Estimates, from a fitted model

Each compound, then its ML-estimated band-gap energy [eV]
Ni0.97Mn0.03O (R-3m, no. 166) 3.67
Bi3.1La0.9Ti3O12 3.58
TeAsI (P21/c) 1.34
SnH22S10Cl6 (P21/c, no. 14) 3.35
Ba3Ge0.64Sb2.36S8 1.86
Ba0.08Pb0.92HfO3 3.52
CdCu2P2Te6 0.99
Cs3Tb8Tl2Ag9Se19 1.56
ZrGe0.75Sn0.25Te4 0.45
NaNbS2O7 3.52
RuFe4Tb3O12 1.35
Fe0.99Ni0.01BiO3 2.26
Na2CsAs 0.70
ReK5N4 2.19
Cs2AgBi0.41Sb0.59Br6 2.14
Rh1.2Y0.8S3 (Pbcn, no. 60) 0.99